ML estimates for known or invented materials.

* amorphous P59Mg24Zr11Si6 oxynitride with 19% N: ML-r²SCAN with HSE06's shift (remark: a learned potential made the glass; this method failed a lab check) estimated Tauc gap energy ET 4.9 eV
* amorphous In50Sn5Se31Te14: ML-r²SCAN with HSE06's shift (remark: a learned potential made the glass; this method failed a lab check) estimated Tauc gap energy ET 0.5 eV